Surrogate-model predictions

Within ML-predicted DFT-HSE06, substitutional vanadium neighboring Li in an interstitial position in diamond-cubic germanium is found to have a binding energy Eb (EF at midgap, energy cost of separating the pair) of 0.53 eV.

Within ML-estimated HSE06, the first-neighbour pair formed by the O vacancy and one C atom in place of a host Ge atom in quartz-type GeO2 is found to have a binding energy evaluated at the conduction band's bottom of 0.21 eV.